Estimates from a network trained on simulations:

With ML-r2SCAN, we obtain for Zr3Ti12Sn4Ir (P4/mmm) a formation energy of -0.39 eV per atom.
With ML-r²SCAN+rVV10, we obtain for Ta4SiTe4(010) (Pbam) an E_surf of 0.15 J/m².
With ML-r2SCAN, we obtain for amorphous Ge0.6Ta0.24In0.16O2.04 (remark: a learned potential made the glass) a total dielectric constant (electronic + ionic) of 10.0.
Calculations on the (001) surface of Ta4Nb3Mo (P4/mmm) with an ML model of the study of adsorption in HSE06 (starting from r²SCAN's structures) yield an energy of adsorption of OH from the Heyd–Scuseria–Ernzerhof (HSE06) functional of -1.88 eV.
With an ML model of a learned potential, we obtain for amorphous Ge23Si9Se68 a specific mass of 3.64 g/cm^3.
Calculations on interstitial O in GeO2 (P3121) with ML-DD-RSH-CAM (remark: further charges may be stable) yield an acceptor ionization energy (0/−) of 5.63 eV.
With ML-r2SCAN, we obtain for Co0.76Ta0.18Fe0.06 glass (remark: a learned potential made the glass) a gravimetric density of 11.04 g/cm^3.
With ML-r²SCAN+rVV10, we obtain for a neutral Se vacancy in Ca2YAgSe4 (I4/mmm) (Se-rich) a formation enthalpy of 3.18 eV.
Calculations on the AuAl2 (111)/1L-SnO contact with ML-r²SCAN+rVV10 with HSE06 band edges (remark: this method failed a lab check) yield an n-SBH of 1.62 eV.
With ML-HSE06, we obtain for ScZr3N5 (P2/m) a predicted band gap of 1.14 eV.
Calculations on amorphous Si89Al11 oxynitride with 6% N with ML-r²SCAN with HSE06's shift (remark: a learned potential made the glass; this method failed a lab check) yield a predicted optical band gap Eg from the Tauc plot of 6.79 eV.
Calculations on the Al (100)/1L-Bi2Se3 contact with ML-r²SCAN+rVV10 yield an unrelaxed work of separation W_sep of 0.55 J/m².
With ML-r²SCAN+rVV10, we obtain for Ru(0001) on VB(101) (CrB structure) (remark: this method failed a lab check) a work of interfacial separation per unit area of 5.04 J/m².
With ML-r²SCAN+rVV10, we obtain for amorphous As0.46Te0.4Sb0.14 (remark: a learned potential made the glass) a formation energy per atom of 0.10 eV per atom.
Calculations on the TiTe2/1L-HfSe2 contact with ML-r²SCAN+rVV10 yield an unrelaxed work of separation W_sep of 0.26 J/m².
With ML-r2SCAN, we obtain for Cs6Mg3Sn2GeSe12 (C2) a modulus of elasticity in shear of 7.5 GPa.